Machine-learning estimates, not calculations

Formula	Method	W_sep [J m⁻²]
P-4m2 InGaAs2(100) [zincblende (110)] on I-42m Cu2ZnSiTe4(110)	ML-r2SCAN+rVV10	0.75
film of Cu2GeTe3(121) [Imm2] on LaZn5(0001) [P6/mmm]	ML-r2SCAN+rVV10	1.64